Properties predicted by machine learning.

We ran ML-r2SCAN on As and V on each other's sites in Li2VO2(AsO4) (space group P-1) (charge: 0) and found that its energy to exchange two nearby atoms is 0.92 eV.

We ran ML-r2SCAN on double perovskite TiCa₂SiO₆ (300 K) and found that its isotopically pure lattice thermal conductivity is 10.6 W/(m K).

When the interface of Al₀.₀₆₂₅In₀.₉₃₇₅As with Al₀.₅In₀.₅Sb grown on In₀.₂₅Ga₀.₇₅Sb(001) is calculated with ML-HSE06 with spin–orbit coupling (remark: this method failed a lab check), the hole barrier from the first layer into the second is -0.37 eV.

When TbBiB₂O₆ (space group R-3, #148) is calculated with ML-r2SCAN, the formation energy is -2.68 eV/atom.